Task: estimate the ML-r2SCAN result for the (101) surface of Pd5AuZn6 [Cmmm].
Answer: OH adsorption energy (r2SCAN) -0.20 eV

Task: estimate the ML-r2SCAN result for the (1 1 0) facet of Pd17S15 [Pm-3m, no. 221].
Answer: CH3 adsorption energy (r2SCAN) 0.44 eV

Q: What does ML-RPBE give for the (3 0 1) facet of AsGa8 [I4/mmm, no. 139]?
A: The RPBE adsorption energy of O is 0.26 eV.

Task: estimate the ML-r2SCAN result for the (1 1 2) facet of Nb4Pt3Ru [I4/mmm, no. 139].
Answer: energy of nitrogen adsorption with the regularized-restored SCAN (r²SCAN) functional -2.08 eV

Q: What does an ML model of the study of adsorption in HSE06+D4 (starting from r2SCAN's structures) give for the (2 1 1) facet of Cu4Ge2Li [P4_2/mnm, no. 136]?
A: The H adsorption energy (HSE06+D4) is -0.33 eV.

Task: estimate the ML-r2SCAN result for the (0 1 1) facet of As8PdPtZn2 [P2_12_12, no. 18].
Answer: energy of sulfur adsorption with the regularized-restored SCAN (r²SCAN) functional -0.28 eV

Q: What does an ML model of the study of adsorption in HSE06+D4 (starting from r2SCAN+rVV10's structures) give for the (11-20) surface of TiNbP2 [P63mc]?
A: The O adsorption energy (HSE06+D4) is -1.61 eV.

Task: estimate the ML-RPBE result for the (3 0 1) facet of S3Sr2Y [I4/mmm, no. 139].
Answer: energy of adsorption of OH (GGA-RPBE) -1.52 eV

Task: estimate the ML-r2SCAN result for the (1 3 0) facet of Cs4GePt [Cmcm, no. 63].
Answer: energy of hydrogen adsorption with the regularized-restored SCAN (r²SCAN) functional -0.40 eV

Q: What does ML-RPBE give for the (0 3 1) facet of As2Ti [Pnnm, no. 58]?
A: The RPBE adsorption energy of O is -0.73 eV.

Task: estimate the ML-RPBE result for the (21-30) surface of Cs3Nb3MoTe8 [P63/mmc].
Answer: energy of adsorption of CO (GGA-RPBE) -1.12 eV

Q: What does an ML model of the study of adsorption in HSE06+D4 (starting from r2SCAN's structures) give for the (1 0 2) facet of Mg2P4SiTi [I-42m, no. 121]?
A: The O adsorption energy (HSE06+D4) is -0.92 eV.